Al2GaSi in P4/mmm, (1 0 1) surface by ML-r2SCAN+rVV10 -> surface energy γ 0.8 J/m2
Al2Ru3Si3 in P-1, H interstitial (H(i)), in the growth limit that most favours this defect by ML-r2SCAN with HSE06 band edges (remark: further charges may be stable) -> defect formation energy E^f for a mid-gap Fermi level 1.6 eV
amorphous Si15Ge7S78 by ML-r2SCAN+D3 (remark: a learned potential made the glass) -> energy of formation per atom -0.3 eV/atom
fluorite-type RaF2(111)/monoclinic As2Te3(100), coincidence cell 2 by ML-r2SCAN+rVV10 (remark: this method failed a lab check) -> work of interfacial separation 0.2 J/m2
HfAg2S3 in C2/m, Ag vacancy (V(Ag)) by ML-HSE06 (remark: further charges may be stable) -> (+1/0) thermodynamic transition level above the valence band edge 0.0 eV
V2Cd3O8 in I4_122, (1 1 6) surface by ML-r2SCAN -> surface energy γ 0.8 J/m2
Tl2MgSnTe4 in I-42m, (110) surface by ML-r2SCAN+rVV10 -> ionization potential (IP) 4.7 eV
Sr5TaN5 in Pbcm, Sr migration by the vacancy mechanism, charge: 2, path: the easiest by ML-HSE06 on a learned potential's paths -> barrier height for migration 1.0 eV
ordered W0.75Mo0.25Se0.5S1.5 in P3m1 by ML-r2SCAN+rVV10 -> hole effective mass mh* 0.8 m_0
NbTi on amorphous ZrO2 with 2 O/nm² between them by ML-r2SCAN (remark: a learned potential made the glass; this method failed a lab check) -> effective work function 3.7 eV
CdBi4S7 in P-3m1 by ML-r2SCAN+rVV10 -> modulus of rigidity (G) 21 GPa
Au5Fe9 in C2/m, (7 1 0) surface by ML-r2SCAN -> electron work function 4.6 eV